Estimated by a model fitted to DFT

ML-predicted HSE06 predicts that a F(O)-Fe(Al) pair in alpha-alumina (remark: shallow levels aren't counted) has a (-1/-2) double acceptor level above the valence band of 7.58 eV.
ML-estimated HSE06 gives a C(O)-Re(Ga) pair in β-gallium oxide (space group #12) (remark: shallow levels aren't counted) a (+1/0) donor level above the valence band of 2.9 eV.
surrogate HSE06 gives a Be(Ti)-Tiᵢ pair in anatase titanium dioxide (remark: shallow levels aren't counted) a (+4/+2) transition level above the valence band of 0.73 eV.
ML-HSE06 predicts that a Se(N)-Ta(Ga) pair in wurtzite gallium nitride (space group #186) (remark: shallow levels aren't counted) has a (+3/+2) triple donor level above the valence band of 1.79 eV.
surrogate HSE06 gives a C(O)-Nb(Sn) pair in cassiterite (tin dioxide) (remark: shallow levels aren't counted) a (0/-1) acceptor level above the valence band of 2.84 eV.
ML-HSE06 gives a Mn(Hf)-Si(Zr) pair in monoclinic ordered Hf₀.₅Zr₀.₅O₂ (space group #7) (ordered alloy structure) a pairing energy (energy cost of separating the pair) for (Mn(Hf)-Si(Zr)) (q = -1) formed from Mn(Hf) (q = -1) + Si(Zr) (q = 0) of 0.31 eV.
estimated HSE06 predicts that a Ge(C)-Nᵢ pair in cubic diamond (carbon) (remark: shallow levels aren't counted) has a (+1/0) donor level above the valence band of 1.75 eV.
estimated HSE06 gives a v(Si)-Feᵢ pair in diamond cubic silicon (space group #227) (remark: shallow levels aren't counted) a (0/-1) acceptor level below the conduction band of 0.33 eV.
ML-estimated HSE06 predicts that Nb on Hf's site next to Te on O's site in monoclinic HfO2 (space group P21/c) (remark: shallow levels aren't counted) has a (-1/-2) double acceptor level above the valence band of 5.53 eV.
surrogate HSE06 predicts that a v(In)-Mnᵢ pair in zinc blende indium phosphide has a pairing energy (energy cost of separating the pair) for neutral pair from neutral constituents of 2.9 eV.
ML-predicted HSE06 predicts that a Ga(Zr)-P(Zr) pair in monoclinic zirconia has a pairing energy (energy cost of separating the pair) for (Ga(Zr)-P(Zr)) (q = 0) formed from Ga(Zr) (q = -1) + P(Zr) (q = +1) of 0.74 eV.
ML-predicted HSE06 gives a Si(Ge)-Kᵢ pair in diamond-cubic germanium (space group #227) a pairing energy (energy cost of separating the pair) for (Si(Ge)-Kᵢ) (q = +1) formed from Si(Ge) (q = 0) + Kᵢ (q = +1) of 0.03 eV.